A fitted model's guesses for real and hypothetical materials (not first-principles results)

ML-r2SCAN+rVV10 run on Ba12Ga3O4 (space group Im-3, no. 204), (1 0 0)-oriented surface finished: γ_surf = 0.5 J/m²